Machine-learning estimates, not calculations

NbGa3(001) covered by FePt(101) by ML-predicted r2SCAN+rVV10 → work of separation 3.71 J/m²
Ni2B(211) covered by ZrSi2(010) by ML-predicted r2SCAN+rVV10 → work of separation 4.03 J/m²
Li2ZrF6(10-10) covered by SiO2(101) [I-42d] by ML-predicted r2SCAN+rVV10 → work of separation 1.54 J/m²
CaZn2P2(10-11) covered by LiC(101) by ML-predicted r2SCAN+rVV10 → work of separation 0.86 J/m²
P-3m1 Co2AlSi2(0001) on C2/c Bi2Ti4O11(201) by ML-predicted r2SCAN+rVV10 (remark: this method failed a lab check: work of separation) → work of separation 1.14 J/m²
Ge2Sb2Te5(0001) covered by BiI3(0001) by ML-predicted r2SCAN+rVV10 → work of separation 0.27 J/m²
tetragonal HfO2(100) covered by LuNbO4(010) by ML-predicted r2SCAN+rVV10 → work of separation 1.14 J/m²
Fm-3m Co2MnSn(100) on F-43m InAs(100) by ML-predicted r2SCAN+rVV10 (remark: this method failed a lab check: work of separation) → work of separation 2.9 J/m²
interface between CuPd(110) and B-ended ScB2(11−21) (aluminium diboride structure) by ML-predicted r2SCAN+rVV10 (remark: this method has passed no lab check, and failed one on pairs that react) → work of separation 4 J/m²
BiOBr(001) covered by Zr(0001) by ML-predicted r2SCAN+rVV10 (remark: this method failed a lab check: work of separation) → work of separation 1.01 J/m²
Ti2O3(11-20) covered by V(100) by ML-predicted r2SCAN+rVV10 → work of separation 3.29 J/m²
Pm-3m RuAl(111) on P63/mmc Zr(0001) by ML-predicted r2SCAN+rVV10 → work of separation 5.4 J/m²
PrMg2(111) covered by HfW2(111) by ML-predicted r2SCAN+rVV10 → work of separation 3.44 J/m²
Pt6Si5(001) covered by Mo2N(001) by ML-predicted r2SCAN+rVV10 → work of separation 3.09 J/m²
interface between Ce(001) and Pt-ended PtCoO2(0001) (delafossite structure) by ML-predicted r2SCAN+rVV10 (remark: this method has passed no lab check, and failed one on pairs that react) → work of separation 5.7 J/m²
Mo3Si(110) covered by Ni(111) by ML-predicted r2SCAN+rVV10 → work of separation 4.25 J/m²
Mo3Si(110) covered by TaAs2(20-1) by ML-predicted r2SCAN+rVV10 → work of separation 3.47 J/m²
P63/mmc K3P(10-10) on P2/c NiWO4(120) by ML-predicted r2SCAN+rVV10 → work of separation 1.1 J/m²
I-42d ZnSnSb2(100) on Pmc21 InGaN2(100) [wurtzite (11-20)] by ML-predicted r2SCAN+rVV10 → work of separation 0.98 J/m²
interface between Zr(0001) and TiSi2(111) (C49 structure) by ML-predicted r2SCAN+rVV10 (remark: this method has passed no lab check, and failed one on pairs that react) → work of separation 3.9 J/m²
LaFeO3(110) covered by La4Ti3O12(01-12) by ML-predicted r2SCAN+rVV10 → work of separation 2.25 J/m²
hexagonal CdS(11-20) covered by CuTe(001) by ML-predicted r2SCAN+rVV10 (remark: this method failed a lab check: work of separation) → work of separation 0.24 J/m²
TiAlN2(110) [rock salt (100)] covered by Ti3InN(111) by ML-predicted r2SCAN+rVV10 → work of separation 2.48 J/m²
Cr3C2(001) covered by Ti(10-10) by ML-predicted r2SCAN+rVV10 → work of separation 4.9 J/m²
SrIn2O4(001) covered by Nb2B3(010) by ML-predicted r2SCAN+rVV10 (remark: this method failed a lab check: work of separation) → work of separation 2.34 J/m²
P42/mnm CrO2(101) on C2/m Ta2Te3(20-1) by ML-predicted r2SCAN+rVV10 → work of separation 0.65 J/m²
FeNi(101) covered by Ti2O3(0001) by ML-predicted r2SCAN+rVV10 → work of separation 2.31 J/m²
IrGe(001) covered by Y2BiO2(001) by ML-predicted r2SCAN+rVV10 → work of separation 2.67 J/m²
CoSi(110) covered by TiN(100) by ML-predicted r2SCAN+rVV10 → work of separation 1.72 J/m²
TiIr3(111) covered by Nb(111) by ML-predicted r2SCAN+rVV10 → work of separation 4.63 J/m²
P2/c YTaO4(010) on P-3m1 La2O3(0001) by ML-predicted r2SCAN+rVV10 → work of separation 1.36 J/m²
interface between Sr(001) and ZrO2(210) (polar orthorhombic hafnia structure) by ML-predicted r2SCAN+rVV10 (remark: this method failed a lab check: a work of adhesion's change between two substrates) → work of separation 1.33 J/m²